LaY2TaO7 in Cmcm, N on O's site
functional: ML-HSE06
remark: further charges may be stable
donor level (+/0) above E_v: 1.65 eV

BaAgPuS3 in Cmcm, neutral Pu vacancy, Pu-rich
functional: ML-r2SCAN+rVV10
ΔE_f: 5.62 eV